Surrogate-model predictions

Within surrogate HSE06, a F interstitial paired with interstitial Na in zinc-blende SiGe (space group F-43m) (an ordered alloy) is found to have an energy lowering upon pairing, F_i(+1) + Na_i(+1) → F_i–Na_i(+2) of -0.04 eV.
The Si_C-Sn_C complex in cubic diamond (C) was studied in ML-estimated HSE06 (remark: shallow levels aren't counted), where its +1/0 level relative to the VBM equals 1.18 eV.
The nearest-neighbour pair of the Be_i defect and substitutional Na on the Ga site in β-Ga2O3 was studied in surrogate HSE06, where its binding energy of the neutral pair equals 8.01 eV.
Within ML-estimated HSE06, Ta substituting C and migrating via a C vacancy in the +4 charge state in 3C-SiC is found to have an energy barrier for diffusion (excluding formation) of 5.98 eV.
Nb on the In sublattice next to a vacancy on the In sublattice in bixbyite In2O3 (space group Ia-3) was studied in ML-HSE06 (remark: shallow levels aren't counted), where its transition level for +3/+2 relative to the VBM equals 0.14 eV.
Within ML-predicted HSE06, Ag on Cd's site next to I on Te's site in zinc-blende CdTe (space group F-43m) is found to have a fixed-charge binding energy for Ag_Cd(-1) + I_Te(+1) → Ag_Cd–I_Te(0) of 0.5 eV.
Within ML-estimated HSE06, Na on the Al site next to a Na atom occupying an Al site in wurtzite AlN (space group P63mc) is found to have a charge-conserving binding energy for Na_Al(-2) + Na_Al(-1) → Na_Al–Na_Al(-3) of -0.48 eV.
Within ML-predicted r2SCAN, diffusing Mo interstitials with charge +4 in Al2O3 (θ-phase) is found to have a migration barrier of 1.72 eV.
Within surrogate HSE06, a single Hf atom replacing La paired with Zn occupying one La site at nearest-neighbour distance in hexagonal La2O3 is found to have an energy lowering upon pairing, Hf_La(-1) + Zn_La(-3) → Hf_La–Zn_La(-4) of 0.29 eV.
La on Hf's site next to Sr on Zr's site in HfZrO4 (space group Pc) (an ordered alloy) was studied in ML-estimated HSE06 (remark: shallow levels aren't counted), where its charge transition level (-1/-3) below the conduction band minimum equals 4.14 eV.
Nb migration by the vacancy mechanism in BAs (space group F-43m) (zinc-blende, on B's site, paired with a vacancy of B, charge -2) was studied in estimated r2SCAN, where its long-range migration barrier equals 3.44 eV.
A complex of a Cl_S substitution and a potassium atom at an interstitial site in bulk 2H-MoS2 was studied in ML-HSE06, where its binding energy of the complex formed via Cl_S(0) + K_i(+1) + e⁻ → Cl_S–K_i(0) equals 0.08 eV.
A N_B substitution beside molybdenum at a boron site in h-BN was studied in surrogate HSE06, where its binding energy, neutral complex from neutral partners equals 1.43 eV.
One Si atom in place of a host In atom paired with one Cu atom in place of a host In atom at nearest-neighbour distance in cubic InP (space group F-43m) was studied in ML-HSE06, where its pair binding energy (Cu_In(-1) + Si_In(+1) → Cu_In–Si_In(0)) equals 0.4 eV.
Cadmium on the germanium site next to a Hf_Ge substitution in quartz-type GeO2 was studied in ML-estimated HSE06 (remark: shallow levels aren't counted), where its ε(0/-1) above the valence band maximum equals 2.05 eV.
A complex of a vacant Zr site and interstitial K in monoclinic ZrO2 was studied in ML-estimated HSE06, where its pair binding energy for a Fermi level at the conduction band's bottom equals 2.67 eV.
The 1NN complex of Sc occupying one Zn site with substitutional Hf on the Zn site in zinc-blende ZnTe was studied in estimated HSE06 (remark: shallow levels aren't counted), where its ε(+3/+1) above the valence band maximum equals 1.13 eV.
A nearest-neighbor pair of Ti on the O site and a Fe_Ti substitution in rutile TiO2 (space group P42/mnm) was studied in estimated HSE06 (remark: shallow levels aren't counted), where its +1/0 level, VBM-referenced equals 2.72 eV.
Within estimated DFT-HSE06, a substitutional O impurity at the P site adjacent to vanadium at an interstitial site in GaP (remark: shallow levels aren't counted) is found to have a (+/0) donor level above the valence band of 1.01 eV.
The first-neighbour pair formed by a single Na interstitial and the Y-on-Ga substitution in wurtzite GaN was studied in estimated HSE06, where its pair binding energy at total charge +1 equals 0.12 eV.
Within ML-estimated HSE06, C at a site normally held by Zn and Re substituting for Zn side by side in wurtzite ZnO (space group P63mc) is found to have a binding energy (positive if they attract) (Fermi level at the valence band's top) of -1.53 eV.
Within estimated HSE06, substitutional Mg on the Hf site and O at an interstitial site on neighbouring sites in m-HfO2 is found to have a binding energy (positive if they attract) (between neutral defects) of 1.41 eV.
Li on Ga's site next to W on In's site in CuAu-I ordered InGaAs2 (an ordered alloy) was studied in estimated HSE06, where its binding energy (positive if they attract) (Li_Ga(-2) + W_In(+2) → Li_Ga–W_In(0)) equals 1.12 eV.
A K_i interstitial paired with an O interstitial in α-quartz SiO2 was studied in estimated HSE06 (remark: shallow levels aren't counted), where its +1/0 thermodynamic level (from VBM) equals 2.78 eV.